Q: What does ML-r2SCAN and r2SCAN+rVV10 give for Mg3Sc4HgTe10 [P-31m]?
A: The ε(0) is 22.8.

Task: estimate the ML-r²SCAN result for a (210)-oriented surface of InRh [Pm-3m].
Answer: work function 4.42 eV

Task: estimate the ML-r2SCAN+rVV10 result for Mo7RuS16 [Amm2].
Answer: B0 56 GPa

Q: What does ML-r2SCAN+rVV10 give for NiH7N3O2F8 [R3c] (remark: without LO-TO splitting)?
A: The highest Γ-point phonon frequency is 3760 cm-1.

Task: estimate the ML-r²SCAN result for KRbSr2F6 [Cm].
Answer: effective mass of a hole (m*h) 11.0 mₑ

Q: What does ML-r2SCAN+rVV10 give for Bi2Tc [Im-3m]?
A: The formation enthalpy is 0.26 eV per atom.

Task: estimate the ML-r²SCAN result for Ga9Rh3Sc2 [C2/c].
Answer: formation enthalpy -0.71 eV per atom

Q: What does ML-r²SCAN give for Ca2Sn6TePd32Se3 [R3]?
A: The predicted band-gap energy is 0.00 eV.